{"compound": "C14H14O4", "space_group": "P21", "method": "ML-r2SCAN+rVV10", "m_h [m0]": 7}
{"compound": "Ra₃Mg₄Pd₂O₉(012) surface", "space_group": "Pcca", "system": "from the bulk band edges", "method": "ML-r²SCAN", "IP [eV]": 3.7}